Surrogate-model predictions

polar orthorhombic HfO2, iron atom at an interstitial site beside yttrium on the hafnium site by ML-predicted HSE06 (remark: shallow levels aren't counted) -> location of ε(0/-1) above the valence band edge 3.83 eV
2H-MoS2 (P63/mmc), complex of substitutional chlorine on the sulfur sublattice and tin at a molybdenum site by ML-HSE06 (remark: shallow levels aren't counted) -> location of ε(0/-1) above the valence band edge 0.16 eV
low quartz (SiO2), Ge_Si substitutional defect adjacent to Li occupying one Si site by ML-HSE06 (remark: shallow levels aren't counted) -> 0/-1 level relative to the VBM 2.23 eV
α-Al2O3, complex of a Li atom occupying an Al site and Sr at an Al site by estimated HSE06 (remark: shallow levels aren't counted) -> ε(0/-1) − E_V 1.55 eV